Q: What does ML-DFT (r2SCAN) give for a (010)-oriented orthorhombic Ca2NdYGa2O8 surface (Pmc21, no. 26)?
A: The surface energy γ is 1.29 J m⁻².

Task: estimate the ML-DFT (r2SCAN) result for a (011)-oriented monoclinic Sr2GaSbO6 surface (P21/c, no. 14).
Answer: surface energy γ 1.35 J m⁻²

Task: estimate the ML-DFT (r2SCAN) result for a (310)-oriented cubic YCu surface (Pm-3m, no. 221).
Answer: surface energy γ 1.35 J m⁻²

Q: What does ML-DFT (r2SCAN) give for the (011) surface of ScAl3C3 (Pnma)?
A: The surface energy γ is 1.97 J m⁻².

Task: estimate the ML-r2SCAN+rVV10 result for a (010)-oriented orthorhombic Fr4CaZnTe4 surface (I222, no. 23).
Answer: surface energy γ 0.20 J m⁻²

Task: estimate the ML-DFT (r2SCAN) result for a (100)-oriented cubic AuMg surface (P213, no. 198).
Answer: surface energy γ 0.95 J m⁻²

Task: estimate the ML-DFT (r2SCAN) result for a (103)-oriented tetragonal LaNi2Ge2 surface (I4/mmm, no. 139).
Answer: surface energy γ 1.05 J m⁻²

Task: estimate the ML-DFT (r2SCAN) result for the (311) surface of Ho4PtCd (F-43m).
Answer: surface energy γ 1.21 J m⁻²

Task: estimate the ML-DFT (r2SCAN) result for the (10-1) surface of NaAuHfO3 (Cm).
Answer: surface energy γ 0.82 J m⁻²

Task: estimate the ML-DFT (r2SCAN) result for a (011)-oriented triclinic CaLaGa2Fe2Pt3 surface (P1, no. 1).
Answer: surface energy γ 1.20 J m⁻²

Task: estimate the ML-r2SCAN+rVV10 result for a (10-1)-oriented triclinic ordered Sn0.9375Si0.0625F4 surface (P1, no. 1).
Answer: surface energy γ 0.41 J m⁻²

Task: estimate the ML-DFT (r2SCAN) result for a (01-12)-oriented rhombohedral Sn4As3 surface (R-3m, no. 166).
Answer: surface energy γ 0.41 J m⁻²

Q: What does ML-DFT (r2SCAN) give for a (10-14)-oriented rhombohedral ordered Sr0.8Ca0.2HfO3 surface (R-3m, no. 166)?
A: The surface energy γ is 1.36 J m⁻².

Q: What does ML-DFT (r2SCAN) give for a (10-10)-oriented hexagonal GdCo3NiCu surface (P-6m2, no. 187)?
A: The surface energy γ is 1.82 J m⁻².

Q: What does ML-DFT (r2SCAN) give for a (111)-oriented cubic LaYAl4 surface (F-43m, no. 216)?
A: The surface energy γ is 1.23 J m⁻².

Task: estimate the ML-DFT (r2SCAN) result for a (110)-oriented tetragonal Sr5MgIn4 surface (P4/mmm, no. 123).
Answer: surface energy γ 0.58 J m⁻²